{"compound": "CsClO2", "space_group": "Cmcm", "method": "ML-B3LYP", "remark": "without LO-TO splitting", "highest Γ-point phonon frequency [cm-1]": 867}
{"compound": "SrRuNiO5 (strontium ruthenium nickel oxide)", "space_group": "C2/c, monoclinic", "method": "ML-r2SCAN meta-GGA", "remark": "without LO-TO splitting", "highest Γ-point phonon frequency [cm-1]": 750}
{"compound": "Sc5Zn6InN10 (scandium zinc indium nitride)", "space_group": "P21, monoclinic", "method": "ML-r2SCANh", "remark": "without LO-TO splitting", "highest Γ-point phonon frequency [cm-1]": 713}
{"compound": "Sr24Bi4Ir5Au6 intermetallic", "space_group": "I-4m2, tetragonal", "method": "ML-r2SCAN meta-GGA", "remark": "without LO-TO splitting", "highest Γ-point phonon frequency [cm-1]": 167}